Surrogate-model predictions

With estimated r2SCAN+rVV10, we obtain for Cmcm YGe3(010)/Ima2 Ba2In2O5(100) (remark: this method failed a lab check: work of separation) a work of separation of 3.09 J/m².
Calculations on Pb(001) on NaF(110) (rock salt structure) with estimated r2SCAN+rVV10 (remark: this method failed a lab check: a work of adhesion's change between two substrates) yield a work of separation of 0.31 J/m².